Properties predicted by machine learning for possibly hypothetical materials (not first-principles results)

Ag3Mn3VSe8 in R-3m / ML-DFT-r2SCAN / plasma frequency: 2.2 eV
Co2PdZn8 in Immm / ML-DFT-r2SCAN / modulus of rigidity (G): 44 GPa
KPt2S3 in R-3m, vacancy on the sulfur sublattice / ML-r2SCAN with HSE06 band edges (remark: further charges may be stable) / E(0/-1) - E_VBM: 1.9 eV
Mg2Pd4Ga3 in C2/m, (20-3) surface / ML-DFT-r2SCAN / vacuum work function: 4.2 eV
Hf3AlN(001)/InGaO3(10-10) contact / ML-r2SCAN+rVV10 with HSE06 band edges (remark: this method failed a lab check) / barrier height Φ_Bn: -0.1 eV
LaTiFe2Ni2Ge2Rh in Imm2 / ML-DFT-r2SCAN / incompressibility: 137 GPa
ScZr6O8 in Fm-3m, (100) surface / an ML model of the study of adsorption in HSE06+D4 (starting from r2SCAN's structures) / HSE06-D4 adsorption energy of CO: -3.1 eV
amorphous Au57Hf16Si14Zr13 oxide / ML-r2SCAN+rVV10 (remark: a learned potential made the glass) / formation energy E_f: -2.2 eV atom⁻¹
Sn(100)/LiF(110) / ML-r2SCAN+rVV10 with HSE06 band edges / barrier height Φ_Bn: 6.1 eV
Cu5Te3 in P21/c / ML-r2SCAN+rVV10 / formation energy per atom: 0.0 eV atom⁻¹
interface of β-Al0.75In0.5Ga0.75O3 with β-Al1.25In0.5Ga0.25O3, pseudomorphic on β-Al0.5Ga1.5O3(−201) / an ML model of a dielectric-dependent hybrid with spin–orbit coupling (remark: this method failed a lab check) / VBO (β-Al0.75In0.5Ga0.75O3 − β-Al1.25In0.5Ga0.25O3): 0.2 eV
BaSrPBr in R3m / ML-r2SCAN+rVV10 / electron effective mass: 0.5 m_e